Compound  Functional  Remark  Formation energy [eV per atom]
melt-quenched amorphous 79.5SiO₂·16.3Ta₂O₅·4.2Y₂O₃  ML-r2SCAN meta-GGA  a learned potential made the glass  -2.98
melt-quenched amorphous Ga₇Ge₁₂Te₈₁  ML-r2SCAN+D3  a learned potential made the glass  0.02
amorphous Sb31S46Se23  ML-r2SCAN+D3  a learned potential made the glass  -0.11
melt-quenched amorphous Al₁₆Ge₇S₇₇  ML-r2SCAN+D3  a learned potential made the glass  -0.39
melt-quenched amorphous 46.2SiO₂·23.1Ta₂O₅·17.7Sc₂O₃·13.1Al₂O₃  ML-r2SCAN meta-GGA  a learned potential made the glass  -3.12
melt-quenched amorphous Si₀.₆₁Al₀.₃₉O₁.₃₈₁N₀.₂₈₃  ML-r2SCAN meta-GGA  a learned potential made the glass  -2.61
melt-quenched amorphous Ge₄₇Te₅₃  ML-r2SCAN+D3  a learned potential made the glass  0.05
amorphous Si12S3Te61Se24  ML-r2SCAN+D3  a learned potential made the glass  -0.03
melt-quenched amorphous 87SiO₂·8.5Y₂O₃·4.5Ta₂O₅  ML-r2SCAN meta-GGA  a learned potential made the glass  -3.03
melt-quenched amorphous 62.6Y₂O₃·37.4SiO₂  ML-r2SCAN meta-GGA  a learned potential made the glass  -3.47
melt-quenched amorphous Y₁₆Ge₁₄Te₄₂S₂₈  ML-r2SCAN+D3  a learned potential made the glass  -0.44
melt-quenched amorphous 81SiO₂·19CaO  ML-r2SCAN meta-GGA  a learned potential made the glass  -2.99
melt-quenched amorphous Ga₁₃Ge₃Sb₆S₇₈  ML-r2SCAN+D3  a learned potential made the glass  -0.19
melt-quenched amorphous Si₀.₅Y₀.₃₄Al₀.₁₆O₀.₈₇₅N₀.₅₈₃  ML-r2SCAN meta-GGA  a learned potential made the glass  -2.47
melt-quenched amorphous Ge₃₀Sb₈Te₆₂  ML-r2SCAN+D3  a learned potential made the glass  0.04
melt-quenched amorphous Ga₉Ge₃₃Se₅₈  ML-r2SCAN+D3  a learned potential made the glass  -0.26
melt-quenched amorphous As₄₈Se₃₄S₁₈  ML-r2SCAN+D3  a learned potential made the glass  -0.02
melt-quenched amorphous Ga₂₅Ge₂₀Se₅₅  ML-r2SCAN+D3  a learned potential made the glass  -0.40
melt-quenched amorphous Si₀.₈₇Al₀.₀₉Sc₀.₀₄O₁.₆₈₅N₀.₁₆₇  ML-r2SCAN meta-GGA  a learned potential made the glass  -2.74
amorphous Si68Co32 oxide  ML-r2SCAN meta-GGA  a learned potential made the glass  -2.68
amorphous As28Ga14Se58  ML-r2SCAN+D3  a learned potential made the glass  -0.21
melt-quenched amorphous 83SiO₂·11.7Al₂O₃·5.3La₂O₃  ML-r2SCAN meta-GGA  a learned potential made the glass  -3.02
melt-quenched amorphous 83.7SiO₂·16.3Ta₂O₅  ML-r2SCAN meta-GGA  a learned potential made the glass  -2.92
melt-quenched amorphous 67SiO₂·33MgO  ML-r2SCAN meta-GGA  a learned potential made the glass  -2.91